At the ML-r2SCAN level, ScVO₄(101) (space group I4₁/amd) (from the bulk band edges) shows a valence band maximum below the vacuum level of 6.9 eV.
At the ML-r2SCAN level, the (120) surface of CsVCrAg2PSe8 (space group Ama2) (from the bulk band edges) shows a valence band maximum below the vacuum level of 5.1 eV.
According to ML-HSE06, Sr₂Bi₂O₂Se₃(001) (space group C2/m) (from the bulk band edges) has a valence band maximum below the vacuum level of 5.2 eV.
At the ML-HSE06 level, KEuP₄O₁₂(101) (space group P2₁/c) (from the bulk band edges) shows a valence band maximum below the vacuum level of 9.1 eV.
According to ML-HSE06, LaPtCl₃(010) (space group Pbcm) (from the bulk band edges) has a valence band maximum below the vacuum level of 6.0 eV.
According to ML-r²SCAN+rVV10, Ba₂Sb₂O₂Se₃(11-1) (space group C2/m) (from the bulk band edges) has a valence band maximum below the vacuum level of 4.2 eV.
According to ML-r2SCAN, As₃N₅(100) (space group C2/c) (from the bulk band edges) has a valence band maximum below the vacuum level of 6.0 eV.
At the ML-HSE06 level, LiYAsRhS₆(011) (space group P-1) (from the bulk band edges) shows a valence band maximum below the vacuum level of 6.3 eV.
According to ML-r²SCAN+U, Hf₂P₃O₈(31-1) (space group C2/m) (from the bulk band edges) has a valence band maximum below the vacuum level of 4.8 eV.
At the ML-r2SCAN level, NaTcO₄(112) (space group I4₁/a) (from the bulk band edges) shows a valence band maximum below the vacuum level of 8.3 eV.
According to ML-r2SCAN, SrB₄N₅H(001) (space group P2₁/c) (from the bulk band edges) has a valence band maximum below the vacuum level of 4.5 eV.
According to ML-HSE06, the (110) surface of AlC2P (space group Pmc21) (from the bulk band edges) has a valence band maximum below the vacuum level of 5.7 eV.
According to ML-HSE06, TmP₅(010) (space group P2₁/m) (from the bulk band edges) (remark: 4f levels left out) has a valence band maximum below the vacuum level of 5.3 eV.
According to ML-r2SCAN, Sc₂MgO₄(510) (space group C2/m) (from the bulk band edges) has a valence band maximum below the vacuum level of 6.3 eV.
At the ML-r2SCAN level, the (-131) surface of Pr2Mn3Sb4S12 (space group P-1) (from the bulk band edges) (remark: 4f levels left out) shows a valence band maximum below the vacuum level of 5.0 eV.
According to ML-r²SCAN+U+rVV10, Na₂WCl₆(110) (space group C2/m) (from the bulk band edges) has a valence band maximum below the vacuum level of 6.5 eV.